Hf1 Li2 N3 Ti1 (space group P2/m, monoclinic) by ML-r2SCAN => bulk modulus B<sub>0</sub> 166 GPa